Estimated by a model fitted to DFT

1. Hf₂Ge(101) [I4/mcm]/TiSi₂(010) [Fddd] stack: estimated r²SCAN+rVV10 work of separation 3.2 J m-2
2. MnPt(110) [P4/mmm]/Na₂O(110) [Fm3̄m] stack: estimated r²SCAN+rVV10 (remark: this method failed a lab check: work of separation) work of separation 1.9 J m-2
3. InBi(001) [P4/nmm]/ZnAs₂(100) [P2₁/c] stack: estimated r²SCAN+rVV10 (remark: this method failed a lab check: work of separation) work of separation 0.5 J m-2
4. Ca(001) coating on corundum-type Al₂O₃(112̄0): estimated r²SCAN+rVV10 (remark: this method failed a lab check: a work of adhesion's change between two substrates) work of separation 1.5 J m-2